Estimates for ideal, clean interfaces

| formula | theory | remark | work of separation per unit area [J/m2] |
|---|---|---|---|
| cubic ScSb(100)/monoclinic CuAl(001) interface | ML-r2SCAN+rVV10 | - | 2.1 |
| orthorhombic HfSi2(010)/orthorhombic YGe3(021) interface | ML-r2SCAN+rVV10 | - | 2.5 |
| hexagonal TaSi2(0001)/hexagonal YGa2(0001) interface | ML-r2SCAN+rVV10 | - | 2.9 |
| rutile-type RuO2(100)/hexagonal AuSn(0001) interface | ML-r2SCAN+rVV10 | - | 1.3 |
| β-Mn-type Mo3Al2C(100)/cubic RbBr(100) interface | ML-r2SCAN+rVV10 | this method failed a lab check: work of separation | 0.8 |
| CsCl-type YAg(110)/hexagonal BaAg5(11-21) interface | ML-r2SCAN+rVV10 | - | 1.8 |
| Pm-3m VIr3(110) on Pm-3n Nb3Au(100) | ML-r2SCAN+rVV10 | - | 5.9 |
| L12 TmIn3(100)/orthorhombic YCuS2(100) interface | ML-r2SCAN+rVV10 | this method failed a lab check: work of separation | 1 |
| F-43m CdS(110) on I-42d CdSiAs2(101) | ML-r2SCAN+rVV10 | - | 0.6 |
| trigonal TiSe2(0001)/trigonal Zr5Te6(10-10) interface | ML-r2SCAN+rVV10 | - | 0.3 |
| Fd-3m ZrW2(111) on I4/mmm TiH2(101) | ML-r2SCAN+rVV10 | - | 4.4 |
| Fm-3m RbH(100) on Fd-3m MgAl2O4(100) | ML-r2SCAN+rVV10 | - | 1.5 |
| Fm-3m HoS(100) on Pm-3m TbMg(100) | ML-r2SCAN+rVV10 | - | 2 |
| hexagonal Mg(10-10)/monoclinic ScNbO4(010) interface | ML-r2SCAN+rVV10 | this method failed a lab check: work of separation | 1 |
| tetragonal Ta2Se(001)/sulvanite-type Cu3TaTe4(110) interface | ML-r2SCAN+rVV10 | this method failed a lab check: work of separation | 0.4 |
| antifluorite Ir2P(110)/cubic CaS(100) interface | ML-r2SCAN+rVV10 | this method failed a lab check: work of separation | 1.1 |